Values estimated by a neural network for possibly hypothetical materials (not calculations):

Within ML-r2SCAN+rVV10 with HSE06 band edges, a K(100) [Im-3m]/C(111) [Fd-3m] Schottky contact, fit 2 (remark: this method failed a lab check) is found to have a Schottky barrier Φp of 1.62 eV. Within ML-r2SCAN+rVV10 with HSE06 band edges, a Ta(110) [Im-3m]/KNdS₂(0001) [R-3m] Schottky contact (remark: this method failed a lab check; 4f levels left out) is found to have a Schottky barrier Φp of 0.18 eV. Within ML-r2SCAN+rVV10 with HSE06 band edges, C2/m TaSb2(001) on R-3m Ba2NF(0001) (remark: this method failed a lab check) is found to have a Schottky barrier Φp of 0.79 eV. an AuSn(10-11) [P6₃/mmc]/GeSe(001) [Pnma] Schottky contact, fit 3 was studied in ML-r2SCAN+rVV10 with HSE06 band edges (remark: this method failed a lab check), where its Schottky barrier Φp equals 0.50 eV.